{"formula": "Ti8N7", "sg": "Fm-3m, cubic", "xc": "ML-DFT-r2SCAN", "bulk resistivity at room temperature [μΩ-cm]": 48}
{"formula": "Pd6Ir2Zn4Al3La3", "sg": "R3m, rhombohedral", "xc": "ML-DFT-r2SCAN", "bulk resistivity at room temperature [μΩ-cm]": 34.8}
{"formula": "Sc2VFe6Ru2Au3", "sg": "Cmm2", "xc": "ML-DFT-r2SCAN", "bulk resistivity at room temperature [μΩ-cm]": 44.4}
{"formula": "TiSiSe", "sg": "P4/nmm, tetragonal", "xc": "ML-DFT-r2SCAN", "bulk resistivity at room temperature [μΩ-cm]": 25.5}
{"formula": "Hf11Ir4Rh2S12", "sg": "R-3m", "xc": "ML-PBEsol with spin–orbit coupling", "bulk resistivity at room temperature [μΩ-cm]": 110}
{"formula": "Cu3Ta3Hf2Ca2Ge9", "sg": "C2, monoclinic", "xc": "ML-DFT-r2SCAN", "bulk resistivity at room temperature [μΩ-cm]": 71}
{"formula": "Ag2Ti", "sg": "I4/mmm, tetragonal", "xc": "ML-DFT-r2SCAN", "bulk resistivity at room temperature [μΩ-cm]": 18.9}
{"formula": "HfCo2As2", "sg": "I4/mmm", "xc": "ML-DFT-PBEsol", "bulk resistivity at room temperature [μΩ-cm]": 28.7}
{"formula": "NbTaTi2C4", "sg": "R-3m, rhombohedral", "xc": "ML-DFT-r2SCAN", "bulk resistivity at room temperature [μΩ-cm]": 19.8}
{"formula": "Pd3Y", "sg": "Cmcm, orthorhombic", "xc": "ML-DFT-r2SCAN", "bulk resistivity at room temperature [μΩ-cm]": 9.2}
{"formula": "Sr4Ca3MgRh16", "sg": "P63mc", "xc": "ML-DFT-r2SCAN", "bulk resistivity at room temperature [μΩ-cm]": 68}
{"formula": "Fe3Al2Si", "sg": "P6_3/mmc, hexagonal", "xc": "ML-DFT-PBEsol", "bulk resistivity at room temperature [μΩ-cm]": 63}
{"formula": "Bi2PdSr", "sg": "Amm2, orthorhombic", "xc": "ML-DFT-PBEsol", "bulk resistivity at room temperature [μΩ-cm]": 51}
{"formula": "Ca4LaP4Ir4Pd9", "sg": "Amm2, orthorhombic", "xc": "ML-DFT-r2SCAN", "bulk resistivity at room temperature [μΩ-cm]": 44.4}
{"formula": "Hf3TiNb40P24", "sg": "P2/c", "xc": "ML-DFT-r2SCAN", "bulk resistivity at room temperature [μΩ-cm]": 96}
{"formula": "CoPd14S", "sg": "Amm2, orthorhombic", "xc": "ML-DFT-r2SCAN", "bulk resistivity at room temperature [μΩ-cm]": 41.9}
{"formula": "PtIn2", "sg": "Fm-3m", "xc": "ML-DFT-r2SCAN", "bulk resistivity at room temperature [μΩ-cm]": 6.0}
{"formula": "Ag2GaSnSe4", "sg": "I-4", "xc": "ML-DFT-r2SCAN", "bulk resistivity at room temperature [μΩ-cm]": 133}
{"formula": "Fe6Si2B", "sg": "Fm-3c, cubic", "xc": "ML-DFT-r2SCAN", "bulk resistivity at room temperature [μΩ-cm]": 61}
{"formula": "Al2CuSc", "sg": "Fm-3m, cubic", "xc": "ML-DFT-r2SCAN", "bulk resistivity at room temperature [μΩ-cm]": 13.1}
{"formula": "VTi2ScN2", "sg": "P4/mmm, tetragonal", "xc": "ML-DFT-r2SCAN", "bulk resistivity at room temperature [μΩ-cm]": 31.6}
{"formula": "RuMnZr2", "sg": "Fm-3m, cubic", "xc": "ML-DFT-r2SCAN", "bulk resistivity at room temperature [μΩ-cm]": 23.2}
{"formula": "TaRbS3", "sg": "P6_3/mmc, hexagonal", "xc": "ML-PBEsol with spin–orbit coupling", "bulk resistivity at room temperature [μΩ-cm]": 101}
{"formula": "Ni4LaCaSi2", "sg": "P-6m2, hexagonal", "xc": "ML-DFT-r2SCAN", "bulk resistivity at room temperature [μΩ-cm]": 14.2}